Rough figures, taken from calculations and perturbed at random.

Modelling interfacial Be occupying Al or Ga lattice sites in the Al0.25Ga0.75N/GaN(0001) heterostructure (2.85×10¹⁴ atoms/cm²) with approximate HSE06, one finds that the segregation energy (from the interior of Al0.25Ga0.75N) is about -0.02 eV.
Entry for Te_Ge or Te_Si at the Si0.75Ge0.25/Si(110) interface (1.19×10¹⁴ atoms/cm²) (remark: the alloy is an ordered stand-in): approximate r²SCAN segregation energy (from the interior of Si) = about 0.00 eV.
Approximate HSE06 puts the segregation energy (from the interior of Ge) for Zn in place of Ge or Si at the interface of Ge on Si0.25Ge0.75(001) (1.59×10¹⁴ per cm²) (remark: the alloy is an ordered stand-in) at about 0.08 eV.
Density functional theory with approximate r²SCAN puts the segregation energy (from the interior of In0.5Ga0.5As) for interfacial Se occupying As or P lattice sites in the In0.5Ga0.5As/InP(001) heterostructure (0.72×10¹⁴ atoms/cm²) at -0.01 eV.
For H_i at the Si0.75Ge0.25/Si(001) heterointerface (1.69×10¹⁴ atoms/cm²) (remark: the alloy is an ordered stand-in), we find the approximate r²SCAN segregation energy (from the interior of Si) to be about -0.04 eV.
For Be_Ge or Be_Si at the Si0.5Ge0.5/Ge(001) heterointerface (1.55×10¹⁴ atoms/cm²) (remark: the alloy is an ordered stand-in), we find the approximate r²SCAN segregation energy (from the interior of Ge) to be 0.10 eV.
System: aluminum replacing germanium or silicon at the interface between the Ge layer and the Si0.25Ge0.75(001) substrate (1.59×10¹⁴ atoms/cm²) (remark: the alloy is an ordered stand-in); functional: approximate HSE06; segregation energy (from the interior of Si0.25Ge0.75): about -0.12 eV.
The value we adopt for the approximate r²SCAN segregation energy (from the interior of Si0.75Ge0.25) of Cu_i at the Si0.75Ge0.25/Si(110) heterointerface (0.6×10¹⁴ atoms/cm²) (remark: the alloy is an ordered stand-in) is -0.08 eV.
In approximate r²SCAN, the segregation energy (from the interior of GaP) associated with F_i at the GaP/Si(001) heterointerface (0.84×10¹⁴ atoms/cm²) is -0.3 eV.
Turning to interstitial Cu at the Al0.25Ga0.75N/GaN(0001) interface (2.85×10¹⁴ atoms/cm²), the approximate HSE06 segregation energy (from the interior of Al0.25Ga0.75N) amounts to -0.09 eV.
For the segregation energy (from the interior of Si) for Pb_Ge or Pb_Si at the Si0.5Ge0.5/Si(110) interface (1.19×10¹⁴ atoms/cm²) (remark: the alloy is an ordered stand-in), the approximate HSE06 value is 0.0 eV.
At the approximate HSE06 level, the segregation energy (from the interior of Si) for O as an interstitial at the interface of Si0.75Ge0.25 on Si(001) (1.69×10¹⁴ per cm²) (remark: the alloy is an ordered stand-in; a nearly equal site gives another shift) is -0.05 eV.
What does approximate HSE06 give for the segregation energy (from the interior of InP) of interfacial Mg occupying Al or In lattice sites in the In0.5Al0.5As/InP(001) heterostructure (1.43×10¹⁴ atoms/cm²)? about 0.0 eV.
For the segregation energy (from the interior of Ge) for Mg_Ge at the GaAs/Ge(110) heterointerface (1.46×10¹⁴ atoms/cm²), the approximate HSE06 value is about -0.4 eV.
